These calculated values have been blurred a little, so none is exact

Task: estimate the approximate HSE06 result for gold interstitial migration in HfO₂ (hafnium oxide) (space group #14) (monoclinic, -1 charge state) (remark: The r2SCAN search in 96 sites also met a path whose top is at only about 1.6 eV).
Answer: migration barrier (within the (1 0 0) plane) 2.34 eV

Task: estimate the approximate HSE06 result for the phosphorus–vacancy complex (P_N–V_Ga) in alpha-GaN (remark: P_N–v_Ga can rearrange into a lower defect).
Answer: binding energy (positive if they attract) (P_N(0) + v_Ga(-1) → P_N–v_Ga(-1)) 2.57 eV